Machine-learning estimates, not calculations

C substituting for Hf next to an interstitial vanadium atom in monoclinic HfO$_2$ was studied in surrogate DFT-HSE06 (remark: shallow levels aren't counted), where its transition level above valence band (+3/+2) equals 2.66 eV. Within ML-DFT-HSE06, Al on Si's site next to Cl on C's site in 4H-SiC in P63mc (remark: shallow levels aren't counted) is found to have a transition level above valence band (+1/0) of 2.52 eV.